# Predictions of a model fitted to DFT for possibly hypothetical materials (not first-principles results)

## SrK2I2Cl2 (I4/mmm, no. 139)
ML-r2SCAN shifted to the HSE06 gap with spin–orbit coupling results
birefringence at long wavelengths: 0.031